## Ca2MnNbO6 in P21/m
ML-r2SCAN+U shifted to the HSE06 gap results
direct absorption onset at α = 10 μm⁻¹: 3.4 eV

## monoclinic HfN$_2$O$_3$Y$_6$ in C2/m
ML-DFT (r2SCAN) results
unscreened Drude plasma energy: 2.6 eV